Approximate values from a learned model for known or invented materials (not first-principles results).

LuCu₃Cl₆ (space group C2/m, #12) | ML-DD-r2SCANH with spin-orbit coupling | DD-r²SCANH direct–fundamental gap difference Eg,dir − Eg: 0.018 eV
AgGeTeO₆ (space group C2/c, #15) | ML-GW (G0W0 from r2SCAN) | predicted band gap with SOC: 1.63 eV
Ba₃Rh₇Zn₂ (space group R-3m, #166) | ML-DFT-r2SCAN | VLT (10 nm film): 24.5 %
Ta₃SeI₄Br₃ (space group P3m1, #156) | ML-r2SCAN + spin-orbit coupling | Eg (r2SCAN+SOC): 0.85 eV